Estimates, from a fitted model

Columns: ML-estimated energy gap [eV]; ML-estimated volume per atom [Å³]
Cr2Sb3S3Cl9 | 1.76, 24.9
Sr1.8Na0.2MnWO6 | 2.39, 12.93
KInW2O6 | 1.13, 13.01
EuCu2GeS3.25Se0.75 | 2.18, 20.8
Pb0.16Cd0.84I2 | 2.89, 37.8
Cu2SiO4 | 2.60, 10.56
Al0.62In0.38P | 2.34, 22.2
TeS | 1.38, 27.7